ML-HSE06 hybrid DFT predicts that Ga3RhO6 (space group P2_1/m) has an estimated band gap of 3.23 eV. ML-HSE06 hybrid DFT predicts that Na8V3PbBr16Cl8 (space group I-4m2) has an estimated band gap of 1.50 eV. ML-GW (G₀W₀@r2SCAN) predicts that La3NiAlS7 (space group P63) has an estimated band gap of 2.70 eV. ML-G0W0 with spin-orbit coupling predicts that CaZnSi2O6 (space group C2/c) has an estimated band gap of 7.41 eV. ML-HSE06 hybrid DFT gives Cs4Rb3FrBr8 (space group R-3m) an estimated band gap of 5.38 eV. ML-HSE06 hybrid DFT gives Ta2TeAs2S (space group P2_13) an estimated band gap of 0.30 eV. ML-HSE06 hybrid DFT predicts that Pt2CuGa (space group P4/mmm) has an estimated band gap of 0.00 eV. ML-HSE06 hybrid DFT predicts that RbNaPa2Se5 (space group I4/mcm) has an estimated band gap of 0.78 eV. ML-HSE06 hybrid DFT gives zinc-blende HgO an estimated band gap of 0.00 eV. ML-HSE06 hybrid DFT gives Bi7GaTi16O44 (space group P1) an estimated band gap of 3.65 eV. ML-HSE06 hybrid DFT gives Li2La2Nb2Tl4S13 (space group C2) an estimated band gap of 1.46 eV. ML-HSE06 hybrid DFT predicts that La6(B3O9)(BO3)3 (space group Pm) has an estimated band gap of 6.30 eV. ML-HSE06 hybrid DFT gives La3GaCrS7 (space group P6_3) an estimated band gap of 1.76 eV. ML-HSE06 hybrid DFT predicts that Cs2KVBr6 (space group Fm-3m) has an estimated band gap of 2.78 eV. ML-HSE06 hybrid DFT gives C9H5ClN2OS (space group P-1) an estimated band gap of 3.25 eV. ML-HSE06 hybrid DFT gives SGe (space group P212121) an estimated band gap of 1.74 eV. ML-HSE06 hybrid DFT gives Ge2O2(CN2) (space group Fmmm) an estimated band gap of 2.81 eV. ML-HSE06 hybrid DFT predicts that Ba4Be3ZnGa8O20 (space group P4_3) has an estimated band gap of 4.89 eV. ML-HSE06 hybrid DFT predicts that LaCo2SiB (space group P6_3/mcm) has an estimated band gap of 0.00 eV. ML-HSE06 hybrid DFT predicts that CNi(BO3)2 (space group R-3) has an estimated band gap of 5.37 eV. ML-HSE06 hybrid DFT gives YPO4 (space group I4_1/amd) an estimated band gap of 7.95 eV. ML-HSE06 hybrid DFT gives Y3RhO6 (space group Ia-3) an estimated band gap of 2.93 eV. ML-HSE06 hybrid DFT gives Ni3Al4Cr2O12 (space group P2_1/c) an estimated band gap of 4.56 eV. ML-HSE06 hybrid DFT gives BaMg4O5 (space group R-3m) an estimated band gap of 3.87 eV. ML-HSE06 hybrid DFT predicts that Sr2La2O5 (space group P-3m1) has an estimated band gap of 4.85 eV. ML-HSE06 hybrid DFT predicts that GaHfF7 (space group Fddd) has an estimated band gap of 8.65 eV. ML-HSE06 hybrid DFT predicts that Hf2GeO6 (space group P-1) has an estimated band gap of 5.69 eV. ML-HSE06 hybrid DFT predicts that Ba3CdMoF12 (space group I23) has an estimated band gap of 2.62 eV. ML-HSE06+D3 gives BiSiSe3 (space group P-31m) an estimated band gap of 1.22 eV. ML-HSE06 hybrid DFT gives CaAgPb (space group P-62m) an estimated band gap of 0.00 eV. ML-HSE06+D3 predicts that (NH4)8Hf(TeBr6)3Br6 (space group Pm-3m) has an estimated band gap of 2.37 eV. ML-G0W0 with spin-orbit coupling predicts that Ba2Hf3S8 (space group C2/m) has an estimated band gap of 2.99 eV.